Machine-learning estimates, not calculations

| Formula | Functional | Remark | Work of separation [J/m2] |
|---|---|---|---|
| BaZnOS(001) (Cmcm) with a ZrPtGe(001) (Pnma) overlayer | ML-r2SCAN+rVV10 | this method failed a lab check: work of separation | 1.19 |
| YCu5(10-10) (P6/mmm) with a ScSi(010) (Cmcm) overlayer | ML-r2SCAN+rVV10 | - | 2.48 |
| Pn-3m Cu2O(111) on I41/a SrAu2O4(100) | ML-r2SCAN+rVV10 | - | 2.17 |
| BiTaO4(010) (Pnna) with an YTaO4(001) (P2/c) overlayer | ML-r2SCAN+rVV10 | - | 0.53 |
| Ag2O(110) (Pn-3m) with a BaSnO3(110) (Pm-3m) overlayer | ML-r2SCAN+rVV10 | - | 1.09 |
| NbN(10-10) (P-6m2) with a Mo2B(211) (I4/mcm) overlayer | ML-r2SCAN+rVV10 | - | 3.3 |
| Nb3Te4(10-10) (P63/m) with a RuO2(100) (P42/mnm) overlayer | ML-r2SCAN+rVV10 | - | 1.76 |
| P4/mmm FePt(001) on P63/m Nb3S4(10-10) | ML-r2SCAN+rVV10 | - | 2.6 |
| Cu3Ge(100) (Pmmn) with a Th(111) (Fm-3m) overlayer | ML-r2SCAN+rVV10 | - | 2.73 |
| RbBr(100) (Fm-3m) with a Nb2GaC(0001) (P63/mmc) overlayer | ML-r2SCAN+rVV10 | this method failed a lab check: work of separation | 0.47 |
| NbIr3(100) (Pm-3m) with a Ni(100) (Fm-3m) overlayer | ML-r2SCAN+rVV10 | - | 5.35 |
| Li2S(110) (Fm-3m) with a SrHg(100) (Pm-3m) overlayer | ML-r2SCAN+rVV10 | this method failed a lab check: work of separation | 0.83 |
| Zr2InN(0001) (P63/mmc) with a BaMoO3(110) (Pm-3m) overlayer | ML-r2SCAN+rVV10 | - | 3 |
| ScPd3(110) (Pm-3m) with a Mg(0001) (P63/mmc) overlayer | ML-r2SCAN+rVV10 | - | 3.2 |
| MgMoN2(0001) (P63/mmc) with a Ti6O(0001) (P-31c) overlayer | ML-r2SCAN+rVV10 | this method failed a lab check: work of separation | 2.26 |
| Au(111) (Fm-3m) with a Pd2Ge(10-10) (P-62m) overlayer | ML-r2SCAN+rVV10 | - | 2.44 |
| Cd(10-11) (P63/mmc) with a HfIr3(110) (Pm-3m) overlayer | ML-r2SCAN+rVV10 | - | 3.51 |
| Zn2PN3(100) (Cmc21) with a ZrS3(001) (P21/m) overlayer | ML-r2SCAN+rVV10 | - | 0.46 |
| SrPd2(100) (Fd-3m) with a Cr5B3(001) (I4/mcm) overlayer | ML-r2SCAN+rVV10 | - | 3.35 |
| GeTe(110) (Fm-3m) with an Ir(111) (Fm-3m) overlayer | ML-r2SCAN+rVV10 | this method failed a lab check: work of separation | 2.5 |
| TaS2(0001) (P63/mmc) with a Hf3Al3C5(0001) (P63/mmc) overlayer | ML-r2SCAN+rVV10 | - | 3.17 |
| GeS(100) (Pnma) with an IrGe(011) (Pnma) overlayer | ML-r2SCAN+rVV10 | this method failed a lab check: work of separation | 1.14 |
| LuNiSb(100) (F-43m) with a MgO(100) (Fm-3m) overlayer | ML-r2SCAN+rVV10 | - | 0.87 |
| NiSi(011) (Pnma) with an Ac(100) (Fm-3m) overlayer | ML-r2SCAN+rVV10 | - | 2.76 |
| BAs(110) (F-43m) with a CuCl(110) (F-43m) overlayer | ML-r2SCAN+rVV10 | - | 0.73 |
| CaGeN2(001) (I-42d) with an Y3TaO7(010) (C2221) overlayer | ML-r2SCAN+rVV10 | - | 2.01 |
| Sb2Se3(100) (Pnma) with an InGaP2(100) (P-4m2) [zincblende (110)] overlayer | ML-r2SCAN+rVV10 | - | 0.38 |
| Mg(0001) (P63/mmc) with a Ta(100) (Im-3m) overlayer | ML-r2SCAN+rVV10 | - | 2.35 |
| Na2PtO2(001) (Immm) with a CsPbBr3(010) (Pnma) overlayer | ML-r2SCAN+rVV10 | - | 0.53 |
| La2O2Se(0001) (P-3m1) with a Ni3Ge(100) (Pm-3m) overlayer | ML-r2SCAN+rVV10 | this method failed a lab check: work of separation | 1.75 |
| R-3m LaCuO2(01-12) on Fm-3m NaI(100) | ML-r2SCAN+rVV10 | - | 0.43 |
| rhenium diboride-type ReB2(10−10) covered by Hf(0001) | ML-r2SCAN+rVV10 | this method has passed no lab check, and failed one on pairs that react | 5.47 |